Machine-learning estimates, not calculations

We ran ML-HSE06 on the N<sub>Ge</sub>–Be<sub>i</sub> complex in Ge (remark: shallow levels aren't counted) and found that its transition level above valence band (+1/-1) is 0.58 eV.
When the Ag<sub>Si</sub>–Ti<sub>Si</sub> complex in Si<sub>2</sub>N<sub>2</sub>O (Cmc2<sub>1</sub>) is calculated with estimated HSE06 (remark: shallow levels aren't counted), the transition level above valence band (+1/0) is 0.35 eV.
When a vacancy of N next to interstitial Cl in wurtzite GaN (P63mc) is calculated with surrogate HSE06 (remark: shallow levels aren't counted), the transition level above valence band (+1/0) is 2.09 eV.
We ran ML-HSE06 on the As<sub>C</sub>–Au<sub>C</sub> complex in 3C-SiC (remark: shallow levels aren't counted) and found that its transition level above valence band (0/-1) is 1.7 eV.
We ran estimated HSE06 on Si on Ca's site next to Si on F's site in CaF2 (Fm-3m) (remark: shallow levels aren't counted) and found that its transition level above valence band (+1/0) is 5.54 eV.
We ran ML-estimated HSE06 on P on O's site next to interstitial N in HfSiO4 (I41/amd) (remark: shallow levels aren't counted) and found that its transition level above valence band (+6/+4) is 0.7 eV.
We ran surrogate HSE06 on the B<sub>Ga</sub>–Mg<sub>Ga</sub> complex in monoclinic Ga<sub>2</sub>O<sub>3</sub> (remark: shallow levels aren't counted) and found that its transition level above valence band (0/-1) is 1.16 eV.
When the As<sub>O</sub>–Ga<sub>Zn</sub> complex in ZnO is calculated with ML-estimated HSE06 (remark: shallow levels aren't counted), the transition level above valence band (+2/+1) is 0.27 eV.
We ran ML-predicted HSE06 on the Sr<sub>Zr</sub>–W<sub>Hf</sub> complex in HfZrO<sub>4</sub> (Pc) (alloy in an ordered configuration) (remark: shallow levels aren't counted) and found that its transition level above valence band (-5/-6) is 5.54 eV.
We ran ML-predicted HSE06 on F on O's site next to S on O's site in alpha-Al2O3 (R-3c) (remark: shallow levels aren't counted) and found that its transition level above valence band (+2/+1) is 1.29 eV.
We ran surrogate HSE06 on the Ta<sub>Sc</sub>–Na<sub>i</sub> complex in cubic Sc<sub>2</sub>O<sub>3</sub> (Ia-3) (remark: shallow levels aren't counted) and found that its transition level above valence band (+1/-1) is 5.09 eV.
When the Be<sub>Ti</sub>–Mn<sub>Ti</sub> complex in rutile (TiO<sub>2</sub>) is calculated with surrogate HSE06 (remark: shallow levels aren't counted), the transition level above valence band (-2/-3) is 1.93 eV.
We ran ML-estimated HSE06 on interstitial Fe next to interstitial Mn in diamond cubic Si (Fd-3m) (remark: shallow levels aren't counted) and found that its transition level above valence band (+2/+1) is 0.34 eV.
We ran surrogate HSE06 on the As<sub>O</sub>–F<sub>i</sub> complex in ferroelectric orthorhombic HfO<sub>2</sub> (remark: shallow levels aren't counted) and found that its transition level above valence band (+2/0) is 2.39 eV.
When the Fe<sub>Si</sub>–Ge<sub>Si</sub> complex in beta-Si<sub>3</sub>N<sub>4</sub> is calculated with surrogate HSE06 (remark: shallow levels aren't counted), the transition level above valence band (+1/0) is 0.27 eV.
We ran estimated HSE06 on interstitial N next to interstitial vanadium (V, which isn't a vacancy) in α-quartz SiO2 (P3221) (remark: shallow levels aren't counted) and found that its transition level above valence band (0/-1) is 7.12 eV.
When the Si<sub>Ga</sub>–Li<sub>i</sub> complex in GaAs is calculated with ML-estimated HSE06 (remark: shallow levels aren't counted), the transition level above valence band (+2/0) is 1.22 eV.
We ran ML-estimated HSE06 on the Al<sub>Ga</sub>–Be<sub>In</sub> complex in InGaZnO<sub>4</sub> (P2/m) (alloy in an ordered configuration) (remark: shallow levels aren't counted) and found that its transition level above valence band (+1/0) is 0.35 eV.
When Hf on Y's site next to interstitial vanadium (V, which isn't a vacancy) in cubic Y2O3 (Ia-3) is calculated with estimated HSE06 (remark: shallow levels aren't counted), the transition level above valence band (-1/-2) is 5.64 eV.
When the Ca<sub>Cu</sub>–Ga<sub>Cu</sub> complex in cuprite Cu<sub>2</sub>O is calculated with ML-estimated HSE06 (remark: shallow levels aren't counted), the transition level above valence band (+1/0) is 2 eV.
We ran ML-predicted HSE06 on the Te<sub>C</sub>–H<sub>i</sub> complex in diamond (C) (remark: shallow levels aren't counted) and found that its transition level above valence band (+1/0) is 4.4 eV.
We ran ML-HSE06 on Nb on La's site next to Ti on La's site in rhombohedral LaAlO3 (R-3c) (remark: shallow levels aren't counted) and found that its transition level above valence band (+3/+2) is 3.03 eV.
We ran ML-predicted HSE06 on the C<sub>O</sub>–N<sub>i</sub> complex in quartz-type GeO<sub>2</sub> (remark: shallow levels aren't counted) and found that its transition level above valence band (0/-1) is 4.07 eV.
We ran ML-HSE06 on Ga on W's site next to Na on W's site in 2H-WSe2 (P63/mmc) (remark: shallow levels aren't counted) and found that its transition level above valence band (-1/-2) is 0.7 eV.